Q: What does ML-r²SCAN+rVV10 give for NiAl(110) in contact with V-terminated SrVO₃(001) (remark: this method failed a lab check)?
A: The work of separation is 1.62 J/m².

Task: estimate the ML-r²SCAN+rVV10 result for K(110) on Nb-ended NbB2(0001) (aluminium diboride structure) (remark: this method failed a lab check).
Answer: work of separation 1.15 J/m²

Task: estimate the ML-r²SCAN+rVV10 result for Rh(001) in contact with Ta-terminated Ta₂N(101̄1) (remark: this method failed a lab check).
Answer: work of separation 5.95 J/m²

Task: estimate the ML-r²SCAN+rVV10 result for NiAl(110) in contact with Si-terminated Mo₅Si₃(110) (remark: this method failed a lab check).
Answer: work of separation 2.97 J/m²